Neural-network predictions for materials that may not exist.

[ML-r2SCAN] AcF3 (Cm): optical dielectric constant = 2.55
[ML-r2SCAN] NaZn₂GaO₄ (No. 121): high-frequency dielectric constant ε∞ (r2SCAN) = 3.59
[ML-r2SCAN] ScGa₆BN₈ (No. 8): optical dielectric constant = 5.60
[ML-r²SCAN and r²SCAN+rVV10] BSF (P21/m): optical dielectric constant = 3.47
[ML-r2SCAN] SnTaO₄ (No. 52): high-frequency dielectric constant ε∞ (r2SCAN) = 5.31
[ML-HSE06] CsBa(N₃)₃ (No. 15): optical dielectric constant = 2.77
[ML-r²SCANh] BaRa₂Zn₃C₆N₁₂ (No. 68): optical dielectric constant = 3.39
[ML-r²SCAN+U and HSE06] HoGaO₃ (No. 164): optical dielectric constant = 3.81
[ML-HSE06] SnSeS (No. 159): optical dielectric constant = 7.45
[ML-r2SCAN] BaMnIrO₆ (No. 163): high-frequency dielectric constant ε∞ (r2SCAN) = 7.15
[ML-r²SCANh] Ba₃ScRuO₆ (No. 167): optical dielectric constant = 4.58
[ML-r2SCAN] Cs₃Rb₂Pa₅As₁₀ (No. 164): high-frequency dielectric constant ε∞ (r2SCAN) = 10.1
[ML-HSE06] NaGaSnO₄ (No. 62): optical dielectric constant = 3.47
[ML-HSE06, on the structure from r²SCAN+rVV10] SrLaAgTe₃ (No. 63): electronic contribution to the relative permittivity at the HSE06 level = 7.52
[ML-r2SCAN] CuZn₂YS₄ (No. 82): high-frequency dielectric constant ε∞ (r2SCAN) = 6.30
[ML-r2SCAN] Co₂Se₃ (No. 12): high-frequency dielectric constant ε∞ (r2SCAN) = 24.2